The numbers that follow are not calculations or measurements: all are machine-learned estimates of what the specified method would give. Some random noise has been added.

The entry for bixbyite Y2O3 containing a single Ti interstitial and a single N interstitial as nearest neighbours records the surrogate HSE06 binding energy (energy released when two neutral defects form a neutral pair) as 6.0 eV.
We report the surrogate HSE06 neutral-pair binding energy for a complex of the Pt-on-B substitution and one Cu atom in an interstitial position at nearest-neighbour separation in bulk hexagonal BN as about 2.5 eV.
Turning to a pair of adjacent defects in Sc2O3 comprising the Cu_Sc substitutional defect and interstitial Hf, the surrogate HSE06 pair binding strength (energy by which the neutral pair lies below its separate neutral constituents) amounts to 8.9 eV.
For reference, the surrogate HSE06 pair stabilization energy (energy saved by combining two neutral defects into a neutral complex) for an extra Mn atom between lattice sites adjacent to the Ba-on-Ga substitution in GaP is about 2.6 eV.
Checked the surrogate HSE06 binding energy (drop in energy from two distant neutral defects to one neutral pair) for a pair of adjacent defects in zinc-blende GaP comprising an interstitial O atom and La on the Ga sublattice and got about 0.85 eV.
What does surrogate HSE06 give for the pair stabilization energy (energy saved by combining two neutral defects into a neutral complex) of Y occupying one La site directly beside the Bi-on-O substitution in hexagonal La2O3? 0.3 eV.
As for a vacancy on the In sublattice immediately neighbouring one Ta atom in place of a host In atom in In2O3, the complex binding energy (sum of the two neutral formation energies minus that of the neutral pair) with surrogate HSE06 comes out at 3.92 eV.
